Surrogate-model predictions

Crystal	Functional	Remark	Work of separation W$_{sep}$ [J/m²]
anatase-type TiO$_{2}$(001)–Y(0001) interface	ML-r²SCAN+rVV10	this method failed a lab check: a work of adhesion's change between two substrates	2.84
cubic K$_{2}$SiF$_{6}$(110) with a half-Heusler YPtSb(110) overlayer	ML-r²SCAN+rVV10	-	0.42
fcc Pb(100) with a bcc Mo(110) overlayer	ML-r²SCAN+rVV10	-	2.35
δ-Ni$_{2}$Si(101) with an orthorhombic Nb$_{5}$B$_{6}$(010) overlayer	ML-r²SCAN+rVV10	-	4.57
cubic GaSb(110) with a B2 TbMg(110) overlayer	ML-r²SCAN+rVV10	this method failed a lab check: work of separation	1.73
cubic Si(111) with a C15 LuIr$_{2}$(111) overlayer	ML-r²SCAN+rVV10	this method failed a lab check: work of separation	3.7
hexagonal Ni$_{3}$N(0001) with a tetragonal MoSi$_{2}$(001) overlayer	ML-r²SCAN+rVV10	-	4.87
OsO$_{2}$(110)–La(111) interface	ML-r²SCAN+rVV10	this method has passed no lab check, and failed one on pairs that react	4.44
I4/mcm Hf2Ge(112) on P63/mmc Pt2B(0001)	ML-r²SCAN+rVV10	-	4
trigonal SiO$_{2}$(10-10) with a hexagonal NiAs(10-10) overlayer	ML-r²SCAN+rVV10	this method failed a lab check: work of separation	1.51
orthorhombic Ca$_{3}$GeO(110) with an orthorhombic BaAu$_{2}$P$_{4}$(011) overlayer	ML-r²SCAN+rVV10	-	1.9
Li$_{3}$PO$_{4}$(010)–Ti(0001) interface	ML-r²SCAN+rVV10	this method failed a lab check: a work of adhesion's change between two substrates	0.97
β′-TaRu(101) with a B2 HoRh(100) overlayer	ML-r²SCAN+rVV10	-	4.27
TaSi$_{2}$(11−21)–Ni(001) interface	ML-r²SCAN+rVV10	this method has passed no lab check, and failed one on pairs that react	4.77
Mo$_{2}$N(101)–Rh(001) interface	ML-r²SCAN+rVV10	this method has passed no lab check, and failed one on pairs that react	4.39
rhombohedral B$_{6}$P(01-12) with a cubic TbHg(111) overlayer	ML-r²SCAN+rVV10	this method failed a lab check: work of separation	3.02
Th3P4-type Th$_{3}$Sb$_{4}$(110) with a cubic Na$_{2}$S(110) overlayer	ML-r²SCAN+rVV10	-	0.85
fcc Ni(111) with a tetragonal Zr$_{5}$Te$_{4}$(110) overlayer	ML-r²SCAN+rVV10	-	2.13
I-42d CuPN2(101) on P4/nmm CaHI(001)	ML-r²SCAN+rVV10	-	0.44
cubic LaN(100) with a CsCl-type NdZn(100) overlayer	ML-r²SCAN+rVV10	this method failed a lab check: work of separation	2.17
orthorhombic SrGd$_{2}$O$_{4}$(100) with an orthorhombic Pb$_{3}$O$_{4}$(110) overlayer	ML-r²SCAN+rVV10	-	1.06
cubic YPt$_{3}$(110) with a hexagonal C(0001) overlayer	ML-r²SCAN+rVV10	-	0.79
fcc Cu(110) with a body-centered tetragonal In(101) overlayer	ML-r²SCAN+rVV10	-	2.28
monoclinic TaTe$_{2}$(20-1) with a tetragonal Mo$_{5}$Si$_{3}$(100) overlayer	ML-r²SCAN+rVV10	-	1.38
Ca(111) on GeO2(110) (rutile structure)	ML-r²SCAN+rVV10	this method failed a lab check: a work of adhesion's change between two substrates	2.68
tetragonal Pt$_{3}$Ge(211) with a hexagonal NbN(10-10) overlayer	ML-r²SCAN+rVV10	-	2.13
cubic TaN(100) with a cubic YIr$_{2}$(111) overlayer	ML-r²SCAN+rVV10	-	2.63
tetragonal Nb$_{3}$Si(110) with a tetragonal PdHg(101) overlayer	ML-r²SCAN+rVV10	-	3.35
cubic LaNi$_{2}$(100) with a fcc Ag(111) overlayer	ML-r²SCAN+rVV10	-	2.21
Pmmn Ag3Sn(001) on P-62m Pd2Ge(11-21)	ML-r²SCAN+rVV10	-	2.01
orthorhombic SrZrO$_{3}$(010) with a ZrSi2-type HfGe$_{2}$(010) overlayer	ML-r²SCAN+rVV10	this method failed a lab check: work of separation	1.41
fcc Au(100) with a tetragonal TiAl(101) overlayer	ML-r²SCAN+rVV10	-	3.58